Estimated by a model fitted to DFT

Q: What does estimated r²SCAN+rVV10 give for CsCl(110) with a NaN₃(112̄0) overlayer?
A: The interface separation energy is 0.45 J m⁻².

Q: What does estimated r²SCAN+rVV10 give for Im-3m Mo(100) on Fm-3m NiSi2(110)?
A: The interface separation energy is 4.29 J m⁻².